## Ag(AsF6)F (Pnma), As migration by the vacancy mechanism, charge: 2, path: the easiest
ML-HSE06 on a learned potential's paths results
migration energy: 1.65 eV

## orthorhombic ZnHgAsP (#63)
ML-HSEsol results
low-frequency dielectric constant: 24.1

## orthorhombic Zn$_{2}$SnO$_{4}$ (001) [spinel (100)]/rhombohedral B (01$\bar{1}$2) interface
ML-r2SCAN+rVV10 results
remark: this method failed a lab check
W$_{sep}$: 3.14 J m-2

## cubic SnTe (111)/trigonal AgScSe$_{2}$ (0001) interface
ML-r2SCAN+rVV10 results
remark: this method failed a lab check
W$_{sep}$: 0.98 J m-2

## double perovskite Ca$_{2}$MgIrO$_{6}$, (10$\bar{1}$) face
ML-DFT (r2SCAN) results
VBM depth below vacuum: 5.61 eV

## tetragonal MgIr$_{4}$ZnAl$_{2}$ (#123), (111) face
ML-DFT (r2SCAN) results
vacuum work function: 4.48 eV

## cubic ZnS (110)/monoclinic ScNbO$_{4}$ (110) interface
ML-r2SCAN+rVV10 results
remark: this method failed a lab check
W$_{sep}$: 0.67 J m-2

## rhombohedral Y$_{16}$Hf$_{15}$TiO$_{56}$ (#166)
ML-DFT (r2SCAN) results
ion-clamped dielectric constant (r²SCAN): 4.37

## hexagonal TiS (titanium monosulfide) (#187), (10$\bar{1}$1) face
ML-DFT (r2SCAN) results
surface formation energy: 1.63 J m-2

## hexagonal Na$_{2}$LiCaGa$_{2}$Au$_{4}$ (#194)
ML-DFT (r2SCAN) results
bulk modulus K: 51.5 GPa

## In$_{0.6875}$Al$_{0.0625}$Ga$_{0.25}$As/In$_{0.3125}$Al$_{0.625}$Ga$_{0.0625}$As$_{0.9375}$P$_{0.0625}$ heterojunction on a (001) Al$_{0.75}$Ga$_{0.25}$Sb substrate
ML-HSE06 + SOC results
remark: this method failed a lab check
conduction band step from In$_{0.6875}$Al$_{0.0625}$Ga$_{0.25}$As to In$_{0.3125}$Al$_{0.625}$Ga$_{0.0625}$As$_{0.9375}$P$_{0.0625}$: 0.69 eV

## trigonal CdB$_{35}$N$_{36}$ (#156), neutral v$_\text{N}$ center, N-rich limit
ML-DFT (r2SCAN) results
E$_{f}$: 3.46 eV

## melt-quenched amorphous germanium yttrium strontium oxide (Ge$_{0.44}$Y$_{0.3}$Sr$_{0.26}$O$_{1.59}$)
ML-DFT (r2SCAN) results
remark: a learned potential made the glass
energy of formation: -2.89 eV atom⁻¹

## rhombohedral KLaO$_{2}$ (#166)
ML-r2SCANh results
remark: without LO-TO splitting
highest optical phonon frequency at Γ: 430 cm-1

## hexagonal Al$_{2}$Cr$_{3}$Mo$_{2}$Se$_{8}$S$_{4}$ (#176)
ML-r2SCAN+rVV10 results
estimated bandgap energy: 0.82 eV

## VSb2 on AlAs(001)
ML-DFT (r2SCAN) results
interface energy E$_{int}$: 0.94 J m-2